These calculated values have been blurred a little, so none is exact.

With exchange and correlation described by approximate r²SCAN with HSE06 band edges, the hole Schottky barrier for a film of Fe on β-Ga$_2$O$_3$(100) (remark: this method failed its lab check) is about 4.4 eV.
For reference, the approximate DFT-r2SCAN activation energy of the diffusion coefficient for migration of the $\mathrm{Mn_{Ru}}$–$\mathrm{V_{Ru}}$ pair in Ru (ruthenium) is 4.9 eV.
The approximate DFT-HSE06 result for the E$_b$ ($\mathrm{F_{O}}$′ + $\mathrm{Y_{Al}}^{×}$ + e⁻ → ($\mathrm{F_{O}}$–$\mathrm{Y_{Al}}$)′′, positive = bound) of the fluorine-yttrium pair ($\mathrm{F_{O}}$–$\mathrm{Y_{Al}}$) in α-alumina (remark: some electrons of F_O–Y_Al(-2) may be the host's own) is about 1.72 eV.
The short answer is that the approximate HSE06 + spin-orbit coupling VBO (InP relative to In$_{0.4375}$Al$_{0.5625}$As$_{0.625}$P$_{0.375}$) for the junction between InP and In$_{0.4375}$Al$_{0.5625}$As$_{0.625}$P$_{0.375}$ grown on InP(110) is about -0.11 eV.
The predicted metastable acceptor level (0/-) below E$_c$ for F on O's site in hexagonal La2O3 (P-3m1) (remark: a level of F_O(0) may be missing), using approximate DFT-HSE06, is about 0.06 eV.
In the approximate DFT-r2SCAN description of Ga in the Au matrix (T = 650 K), the strongest segregation energy is -0.1 eV.
What does approximate DFT-r2SCAN give for the energy of segregation per defect of a Σ13(320) grain boundary in Cu with S in hole 1 and O for its roomy atom, in a 2-fold cell? -0.91 eV.
Here the CBO (GaAs$_{0.8125}$P$_{0.1875}$ relative to Ge) for the junction between Ge and GaAs$_{1-x}$P$_x$ (x = 0.1875) grown on GaP$_{0.5625}$Sb$_{0.4375}$(110) (remark: this method failed a lab check: barrier for electrons) is given by approximate HSE06 + spin-orbit coupling as 0.19 eV.
Next is the carbon–vacancy pair ($\mathrm{C_{Ge}}$–$\mathrm{V_{Ge}}$) in Ge (germanium), where approximate DFT-HSE06 puts the double acceptor level (-/2-) below E$_c$ at about 0.17 eV.
